1. Mg2ScN2Br (C2/c): ML-DFT (r2SCAN) shear wave velocity 3.92 km/s
2. Y3Sc20AlN24 (P-4m2): ML-DFT (r2SCAN) shear wave velocity 5.72 km/s
3. Fe4Mo3 (I4/mmm): ML-DFT (r2SCAN) shear wave velocity 3.07 km/s
4. RbCa(CO3)F (P-62m): ML-DFT (r2SCAN) shear wave velocity 2.92 km/s